{"compound": "HoW2SiC", "space_group": "Cmcm", "system": "(112) surface plane", "method": "ML-DFT (r2SCAN)", "surface energy [J/m²]": 2.03}